Surrogate-model predictions

With surrogate r²SCAN+rVV10, we obtain for Zr(0001) on SrF2(110) (fluorite structure) (remark: this method failed a lab check: a work of adhesion's change between two substrates) a work of separation of 0.9 J/m².

With surrogate r²SCAN+rVV10, we obtain for a monoclinic ScTaO4(11-1)/tetragonal MgGeP2(101) stack a work of separation of 1 J/m².

Calculations on Pnma Pt2Ge3(100) on R-3m PtCoO2(11-20) with surrogate r²SCAN+rVV10 yield a work of separation of 2.6 J/m².

With surrogate r²SCAN+rVV10, we obtain for a trigonal GeO2(10-10)/orthorhombic Ge2ON2(110) stack a work of separation of 3.3 J/m².

Calculations on a monoclinic PbTi3O7(100)/orthorhombic Ta3N5(001) stack with surrogate r²SCAN+rVV10 yield a work of separation of 1.8 J/m².

With surrogate r²SCAN+rVV10, we obtain for a cubic Mo3Ge(100)/cubic Mo3Al2C(100) stack a work of separation of 4.8 J/m².

With surrogate r²SCAN+rVV10, we obtain for R-3m Ti5Al2C3(0001) on I4/mcm Co2B(110) a work of separation of 5 J/m².

Calculations on a hexagonal CdSe(10-10)/trigonal BiPO4(10-10) stack with surrogate r²SCAN+rVV10 yield a work of separation of 0.4 J/m².